Predictions of a model fitted to DFT for known or invented materials

PtCu2Be9 [P-4m2, No. 115] was studied in ML-r2SCAN meta-GGA, where its bulk modulus equals 163 GPa. Within ML-r2SCAN meta-GGA, Ag6InGa [R-3, No. 148] is found to have a bulk modulus of 91 GPa. Ti2Os3As [Cmmm, No. 65] was studied in ML-DFT (PBEsol), where its bulk modulus equals 260 GPa. Within ML-r2SCAN meta-GGA, Al8Ga4Co2Si [Pmm2, No. 25] is found to have a bulk modulus of 102 GPa. Within ML-r2SCAN meta-GGA, Si3MgAl8 [R3m, No. 160] is found to have a bulk modulus of 86 GPa. Al4SnSi7 [P-43m] was studied in ML-r2SCAN meta-GGA, where its bulk modulus equals 77 GPa. Co2IrGa [F-43m, No. 216] was studied in ML-r2SCAN meta-GGA, where its bulk modulus equals 220 GPa. Within ML-r2SCAN+rVV10, Ca6Te3Se2S [P-6c2, No. 188] is found to have a bulk modulus of 47 GPa. HfRhP [P63mc] was studied in ML-r2SCAN meta-GGA, where its bulk modulus equals 199 GPa. CrFe7Ni24Ge21P4C7 [Pm, No. 6] was studied in ML-r2SCAN meta-GGA, where its bulk modulus equals 160 GPa. Li3GaS3 [Pna21] was studied in ML-r2SCAN+rVV10, where its bulk modulus equals 41 GPa. Within ML-DFT (PBEsol), SrCuAs [P-6m2, No. 187] is found to have a bulk modulus of 65 GPa. Within ML-r2SCAN meta-GGA, La7TiBeAl7Pd8 [I-43m, No. 217] is found to have a bulk modulus of 82 GPa. RbAl2O6 [P-1, No. 2] was studied in ML-r2SCAN+U, where its bulk modulus equals 53 GPa. CaSc8GaNi3Ag [P31m, No. 157] was studied in ML-r2SCAN meta-GGA, where its bulk modulus equals 67 GPa. Ir2ZrAl [I4/mmm, No. 139] was studied in ML-r2SCAN meta-GGA, where its bulk modulus equals 229 GPa. Within ML-r2SCAN meta-GGA, Sc2Ni4Pd2B [P4/mmm, No. 123] is found to have a bulk modulus of 169 GPa. Y3InAl8 [Pm, No. 6] was studied in ML-r2SCAN meta-GGA, where its bulk modulus equals 78 GPa. Within ML-DFT (PBEsol), ScZr2In [P4/mmm, No. 123] is found to have a bulk modulus of 89 GPa. Pt3In2Sn2 [C2/m, No. 12] was studied in ML-DFT (PBEsol), where its bulk modulus equals 117 GPa. NdYN2 [Pna21] was studied in ML-r2SCAN meta-GGA, where its bulk modulus equals 107 GPa. NbZn3Ga3 [R-3m, No. 166] was studied in ML-r2SCAN meta-GGA, where its bulk modulus equals 107 GPa. Within ML-r2SCAN+rVV10, Rb2YDySe2S2 [Pm, No. 6] is found to have a bulk modulus of 45 GPa. Within ML-r2SCAN meta-GGA, LaZnMg3 [I4mm, No. 107] is found to have a bulk modulus of 44 GPa.